ML estimates for materials that may not exist (not simulated directly)

The (21-30) surface plane of gallium(III) antimonide (GaSb) [P6_3mc] (from the bulk band edges) was studied in ML-HSE06, where its ionization energy equals 4.65 eV.

Within ML-HSE06, Ca2RuN3(110) surface [P-1] (from the bulk band edges) is found to have an ionization energy of 3.38 eV.

Within ML-HSE06, the (10-13) surface of Sm2O2Se [P-3m1] (from the bulk band edges) (remark: 4f levels left out) is found to have an ionization energy of 5.43 eV.

Within ML-r2SCAN, the (010) surface plane of tungstic oxide (WO3) [Cmcm] (from the bulk band edges) is found to have an ionization energy of 8.08 eV.

Ba18CuSb4Te6P11(10-14) surface [R-3] (from the bulk band edges) was studied in ML-HSE06, where its ionization energy equals 3.54 eV.

The (001) surface of Li10MnO6 [Pnma] (from the bulk band edges) was studied in ML-HSE06, where its ionization energy equals 3.46 eV.

The (12-1) surface plane of CuRh2O3(OH) [P2_1/m] (from the bulk band edges) was studied in ML-r2SCAN, where its ionization energy equals 4.95 eV.

Within ML-HSE06, SrZnAsF(001) surface [P4/nmm] (from the bulk band edges) is found to have an ionization energy of 4.04 eV.